Estimated by a model fitted to DFT

Formula	Symmetry	Case	Method	Remark	Result
diamond	-	Si on the C sublattice directly beside a single Cl interstitial	ML-HSE06	-	binding energy (positive if they attract) (between neutral defects) 0.23 eV
silicon	-	Se at a Si site beside Pd substituting for Si	estimated HSE06	shallow levels aren't counted	+2/+1 level, VBM-referenced 0.26 eV
zinc-blende GaAs	-	Mo_Ga substitution beside F replacing an As atom	estimated HSE06	-	reaction energy gain for F_As(0) + Mo_Ga(0) → F_As–Mo_Ga(0) 1.09 eV
wurtzite AlN	-	Zn on the Al site beside Sn at an Al site	ML-estimated HSE06	shallow levels aren't counted	CBM-referenced depth of ε(+1/0) 5.19 eV
rhombohedral YOF	-	-1 state of As(Y) diffusing via V(Y)	estimated HSE06	-	hopping barrier for long-range diffusion 3.02 eV
HfZrO4	Pc	complex of the Hf monovacancy and Y substituting for Hf at nearest-neighbour separation, an ordered alloy	ML-predicted HSE06	-	binding energy evaluated at the conduction band's bottom -0.45 eV
InP	-	Cl_P + V_P complex carrying total charge +3, zinc-blende	ML-predicted r2SCAN	-	migration barrier 2.19 eV
GeO2	P3121	Fe atom at an interstitial site carrying total charge 0, α-quartz	ML-r2SCAN	-	migration enthalpy 0.53 eV
β-Si3N4	-	nearest-neighbor pair of a V_Si vacancy and a Sb atom occupying a Si site	ML-HSE06	-	pair binding energy (Sb_Si(+1) + v_Si(0) → Sb_Si–v_Si(+1)) 1.01 eV
rock-salt MgO	-	nearest-neighbour configuration of Sn on the Mg sublattice and Zr substituting for Mg	ML-predicted HSE06	-	reaction energy gain for Sn_Mg(-1) + Zr_Mg(0) + e⁻ → Sn_Mg–Zr_Mg(-2) 1.05 eV
CuAu-I ordered InGaAs2	P-4m2	Mo on In's site next to interstitial K, an ordered alloy	ML-estimated HSE06	shallow levels aren't counted	+2/+1 transition level relative to the CBM (downward) 0.38 eV
rhombohedral LaAlO3	-	complex of a single Mg atom replacing Al and a single Ni interstitial at nearest-neighbour separation	estimated HSE06	-	association energy for Mg_Al(-1) + Ni_i(+4) → Mg_Al–Ni_i(+3) 1.15 eV
SiC	F-43m	Lu hopping via vacancies, 3C, on Si's site, paired with a vacancy of Si, charge +3	ML-predicted r2SCAN	-	migration enthalpy 5.27 eV
zinc-blende ZnTe	-	Mg replacing a Zn atom next to a C_i interstitial	surrogate HSE06	-	stabilization energy of the pair in Mg_Zn(0) + C_i(+1) → Mg_Zn–C_i(+1) 0.31 eV
α-quartz SiO2	P3221	Nb on Si's site next to a vacancy of Si	estimated HSE06	-	charge-conserving binding energy for Nb_Si(0) + v_Si(-2) → Nb_Si–v_Si(-2) 3.98 eV
monoclinic ZrO2	-	In_Zr-La_Zr pair	estimated HSE06	-	binding energy (positive if they attract) (In_Zr(-1) + La_Zr(-1) → In_Zr–La_Zr(-2)) -0.03 eV
wurtzite GaN	-	La occupying one Ga site and one C atom in place of a host Ga atom on neighbouring sites	estimated HSE06	-	fixed-charge binding energy for C_Ga(+1) + La_Ga(0) + e⁻ → C_Ga–La_Ga(0) 1.04 eV
bixbyite In2O3	-	Ge_In-C_i complex	ML-estimated HSE06	-	binding energy for all-neutral constituents 0.96 eV
cubic BAs	-	Ga on B's site next to Nb on B's site	ML-HSE06	shallow levels aren't counted	+1/0 thermodynamic level (from VBM) 1.11 eV
β-Ga2O3	-	Co_i-H_i pair	ML-estimated HSE06	shallow levels aren't counted	+3/+2 level, VBM-referenced 2.08 eV
Cu2O	Pn-3m	one S atom in place of a host O atom immediately neighbouring Mg substituting for Cu	estimated HSE06	-	energy lowering upon pairing, Mg_Cu(-1) + S_O(0) → Mg_Cu–S_O(-1) 0.07 eV
bulk 2H-MoS2	-	first-neighbour pair formed by one Na atom in an interstitial position and In on the Mo sublattice	estimated HSE06	-	energy released by the reaction In_Mo(-2) + Na_i(+1) → In_Mo–Na_i(-1) 0.82 eV
zinc-blende GaP	F-43m	C_Ga substitutional defect next to Mg occupying one Ga site	ML-predicted HSE06	shallow levels aren't counted	E(-1/-2) − E_VBM 1.99 eV
hexagonal La2O3	-	Re-on-La substitution and the Na_La substitutional defect on neighbouring sites	ML-HSE06	-	energy lowering upon pairing, Na_La(-2) + Re_La(-1) → Na_La–Re_La(-3) -0.05 eV
θ-Al2O3	-	substitutional Be on the Al site adjacent to Ni at an interstitial site	estimated HSE06	-	E_B (neutral) 3.85 eV
bixbyite Sc2O3	-	interstitial manganese beside a La_Sc substitution	surrogate HSE06	-	binding energy (positive if they attract) (between neutral defects) 0.25 eV
HfO2	Pca21	Se migration by the interstitial mechanism, polar orthorhombic, charge 0	ML-estimated HSE06	-	activation energy for migration 1.03 eV
rutile SnO2	-	Lu_Sn substitution paired with a N interstitial	ML-estimated HSE06	shallow levels aren't counted	ε(+2/+1) above the valence band maximum 0.82 eV
zinc-blende SiGe	F-43m	1NN complex of Pt at a site normally held by Ge with one O atom in an interstitial position, an ordered alloy	estimated HSE06	-	defect-pair binding energy for Pt_Ge(0) + O_i(0) → Pt_Ge–O_i(0) 0.58 eV
zinc-blende ZnS	-	vacancy-mediated W_Zn (V_Zn partner) carrying total charge -2	ML-predicted r2SCAN	-	energy barrier for diffusion (excluding formation) 1.69 eV
zinc-blende GaSb	F-43m	Lu_Ga substitutional defect paired with La on the Ga sublattice at nearest-neighbour distance	surrogate HSE06	-	binding energy with pair and constituents neutral -0.04 eV
ZrSiO4	I41/amd	Zn on interstitial sites with charge +2, zircon-type	ML-predicted r2SCAN	-	diffusion barrier 0.08 eV